Predictions of a model fitted to DFT for materials that may not exist:

We ran ML-DFT-r2SCAN on BaSrZnInF9 in Cmcm and found that its hole eff. mass is 6 mₑ.
When the β-Al1.25In0.5Ga0.25O3/β-Al0.75In0.25GaO3 heterojunction on β-Al0.5Ga1.5O3(001) is calculated with an ML model of a dielectric-dependent hybrid + spin-orbit coupling (remark: this method failed a lab check), the Ev(first layer) - Ev(second layer) is 0.0 eV.
We ran ML-r²SCAN+rVV10 on Si24H30Fe4O14 in P-1 and found that its electron band mass is 12 mₑ.
We ran ML-r²SCAN+rVV10 on a neutral missing tellurium atom (v_Te) in Cs5LaBi4Te10 in I41/a (Te-rich) and found that its formation enthalpy is 2.2 eV.
When Nb4Rh2N in Fd-3m is calculated with ML-DFT-r2SCAN, the bulk modulus is 247 GPa.
When bilayer Zr2PIr2 is calculated with ML-r²SCAN+rVV10 (remark: this method failed a lab check), the separation energy per unit area is 0.43 J/m2.
We ran ML-DFT-HSE06 on PtTeS4 in I222 and found that its estimated band gap is 1.6 eV.
We ran ML-DFT-r2SCAN on the lanthanum–cobalt anti-site defect pair in La3Co in Pnma (charge: 0) and found that its formation energy of a pair of neighbouring anti-site defects is 2.8 eV.
When Pnma Ir3Si4(100) on P-3m1 La2O3(01-11) is calculated with ML-r²SCAN+rVV10 (remark: this method failed a lab check), the work of separation per unit area is 1.9 J/m2.
When N on O's site in BaSnO3 in Pm-3m is calculated with ML-DFT-HSE06 (remark: further charges may be stable), the (+/0) defect level above the top of the valence band is 1.2 eV.
When the La8MgCo4 (101) surface in C2/m is calculated with ML-DFT-r2SCAN, the workfunction is 2.8 eV.
We ran ML-r²SCAN+rVV10 on 1L TiS3 on an Al (111) electrode and found that its Wad (unrelaxed) is 1.4 J/m2.
We ran ML-DFT-r2SCAN on a neutral missing indium atom (v_In) in Hf2InN in R3 (In-rich) and found that its formation enthalpy is 2.2 eV.
We ran ML-HSE06 on a learned potential's paths on tellurium vacancy diffusion in indium(III) telluride in R-3m (ion charge: -2, path: the easiest) and found that its diffusion barrier is 0.8 eV.
When a missing tin atom (v_Sn) in GdTlZnAg2SnSe6 in I-4 is calculated with ML-r²SCAN+rVV10 with HSE06 band edges (remark: further charges may be stable), the (0/−) defect level above the top of the valence band is 0.4 eV.
We ran ML-r²SCAN+rVV10 on AcTeBr in Pmmn and found that its electron band mass is 0.7 mₑ.
We ran ML-DFT-r2SCAN on the Ta2CSe (0001) surface in P-3m1 and found that its r2SCAN-calculated adsorption energy E_ads for OH is 1.6 eV.
We ran ML-DFT-r2SCAN on LiCa2Zn2P3 in Cm and found that its shear modulus of elasticity is 45 GPa.
When Zn0.3125Cd0.6875Se/Al0.375Ga0.625P on GaAs(001) is calculated with ML-HSE06 + spin-orbit coupling (remark: this method failed a lab check), the Ec(second layer) - Ec(first layer) is 0.5 eV.
When CuSbTeS in Cc is calculated with ML-r²SCAN and r²SCAN+rVV10, the static dielectric constant κ is 32.
When the TlVF6 (100) surface in Fm-3m (from the bulk band edges) is calculated with ML-DFT-HSE06, the ionization potential is 9.2 eV.
We ran ML-r²SCAN+U on aluminum selenate in R-3 and found that its hole eff. mass is 12 mₑ.
When a neutral missing nitrogen atom (v_N) in LaCe3N4 in Cmmm (N-rich) is calculated with ML-DFT-r2SCAN, the formation enthalpy is 3.4 eV.
When Sn3Ge9Ru4Rh2 in P-6m2 is calculated with ML-DFT-r2SCAN, the shear modulus of elasticity is 60 GPa.
When Mg3Be12Al2N12 in P-31m is calculated with ML-DFT-HSE06, the estimated band gap is 5.3 eV.
When a hydrogen interstitial defect (H_i) in Ba3In2P4 in C2/c is calculated with an ML model of the study of a defect (r²SCAN+rVV10, against HSE06's band edges) (remark: further charges may be stable), the defect formation energy at mid-gap under the most favorable growth conditions is 1.0 eV.
When the InGaSb (In content 12.5%)/MgSTe (Te content 43.75%) heterojunction on GaSb(001) is calculated with ML-HSE06 + spin-orbit coupling (remark: this method failed a lab check), the Ec(second layer) - Ec(first layer) is 0.7 eV.
When HoIn3 in Pm-3m is calculated with ML-DFT-r2SCAN, the shear modulus of elasticity is 29 GPa.
When the a-SiO2/a-HfO2 interface with Li–Y oxide interlayer (cation ratio 75:25) is calculated with ML-DFT-r2SCAN (remark: a learned potential made the glass; this method failed a lab check; the HfO2 is largely crystalline), the Vt shift is -0.76 V.
When the germania (11-22) surface in P-3m1 is calculated with ML-r²SCAN+rVV10, the ionization potential is 8.3 eV.
When Ca6Sn2Ge in P-62m is calculated with ML-DFT-HSE06, the estimated band gap is 0.1 eV.
When MgGe2O5 in P-1 is calculated with ML-DFT-r2SCAN, the electronic contribution to the dielectric constant is 3.5.